Surrogate-model predictions for possibly hypothetical materials (not calculations)

Task: estimate the ML-DFT-r2SCAN result for Y6Mg2C in C2/m.
Answer: bulk modulus K 46.9 GPa

Task: estimate the ML-r2SCAN+rVV10 with HSE06 band edges result for I-42d AgGaS2(101) on I-42d CuInS2(110).
Answer: VBO (AgGaS2 relative to CuInS2) -0.54 eV

Task: estimate the ML-DFT-HSE06 result for Sc2Ga4O9 in P63/mcm.
Answer: estimated band gap 4.77 eV

Q: What does ML-DFT-r2SCAN give for Tm2RuAl in P4/mmm?
A: The Drude plasma frequency is 4.67 eV.

Task: estimate the ML-DFT-r2SCAN result for CsZn4P5O17 in I4/mcm.
Answer: r2SCAN electronic dielectric constant 2.76

Q: What does ML-DFT-r2SCAN give for PrZnSn in I4/mmm?
A: The bulk modulus K is 64 GPa.

Task: estimate the ML-r2SCAN+rVV10 result for cobalt sulfoantimonide in Cc.
Answer: shear modulus 89 GPa

Task: estimate the ML-DFT-r2SCAN result for Nb6WPt in I4/mmm.
Answer: bulk modulus K 212 GPa

Q: What does ML-r2SCAN+rVV10 give for amorphous Al40Se37Ta23 oxide (remark: a learned potential made the glass)?
A: The Young modulus is 70 GPa.

Q: What does ML-HSE06 + SOC give for the In0.75Ga0.25As0.4375P0.5625/InP interface, coherently strained to (110)-oriented In0.25Al0.75As (remark: this method failed a lab check)?
A: The CBO (InP relative to In0.75Ga0.25As0.4375P0.5625) is 0.13 eV.

Q: What does ML-DFT-r2SCAN give for amorphous silicon yttrium titanium lanthanum oxide (Si0.85Y0.08Ti0.04La0.03O1.945) (remark: a learned potential made the glass)?
A: The formation energy per atom (ΔE_f) is -3.02 eV/atom.

Task: estimate the ML-DFT-r2SCAN result for CaY4MgS8 in Fd-3m (at 300 K).
Answer: κ_L (isotopically pure) 5.8 W/m·K

Task: estimate the ML-DFT-r2SCAN result for Mn8Rh2Ga3 in Cmmm.
Answer: heat of formation -0.27 eV/atom

Task: estimate the ML-r2SCAN+rVV10 result for amorphous Te-Ag-Ga (29 at.% Ag and 11 at.% Ga, balance Te) (remark: a learned potential made the glass).
Answer: Young modulus 33.0 GPa

Task: estimate the ML-HSE06 + SOC result for the InP/AlAs interface, coherently strained to (001)-oriented InAs (remark: this method failed a lab check).
Answer: VBO (InP relative to AlAs) -0.08 eV

Task: estimate the ML-DFT-r2SCAN result for CoPt2Cu in P4/mmm.
Answer: estimated band gap 0.00 eV

Task: estimate the ML-r2SCAN+rVV10 result for SrCa5Sb4 in C2/m.
Answer: m_e* 0.63 m_0

Q: What does ML-DFT-r2SCAN give for Hf as a dilute alloying solute in arsenic in Pm-3n?
A: The solution energy relative to the elemental solute is -0.44 eV.

Q: What does ML-r2SCAN on a learned potential's paths give for Ir migration by the interstitial mechanism in La5Ir6 in Cmmm (path: the easiest)?
A: The activation energy for migration is 0.94 eV.

Q: What does ML-r2SCAN+U give for the (001) surface of RbK2OI in P4/mmm?
A: The surface energy per unit area is 0.22 J/m2.

Task: estimate the ML-r2SCAN with hybrid band edges result for amorphous Y0.9Si0.1O1.55 on 4H-SiC (remark: a learned potential made the glass; this method failed a lab check).
Answer: CBO (Y0.9Si0.1O1.55 relative to 4H-SiC) 0.33 eV

Q: What does ML-DFT-HSE06 give for a substitutional Sb impurity at the Ge site in GeSiS3 in P21/c (remark: further charges may be stable)?
A: The (+/0) level relative to the valence band maximum is 1.84 eV.

Q: What does ML-DFT-r2SCAN give for Te as a dilute alloying solute in palladium in Fm-3m?
A: The solution energy relative to the elemental solute is -0.84 eV.

Q: What does ML-DFT-r2SCAN give for crystalline HfTaN2 on an a-HfO2 substrate, with 7 interfacial O atoms per nm² (remark: a learned potential made the glass)?
A: The rigid work of separation is 5.05 J/m2.